ML-r²SCAN predicts that Mg2TaIr3 (space group Cmmm) has a Drude plasma energy ħΩ_p of 2.2 eV.

ML-r2SCAN+rVV10 with HSE06 band edges gives the GeO2 (100) (rutile type)–V (110) interface a Schottky barrier height for electrons of 0.1 eV.